ML estimates for materials that may not exist

When C2/m MgV2O6(10-1) on Fm-3m NaF(100) is calculated with ML-r2SCAN+rVV10 with HSE06 band edges, the valence offset (film less substrate) is 1.23 eV.
We ran ML-r2SCAN+rVV10 with HSE06 band edges on ZrO2(100) (P4_2/nmc) on top of ZnS(110) (F-43m) and found that its valence offset (film less substrate) is -2.19 eV.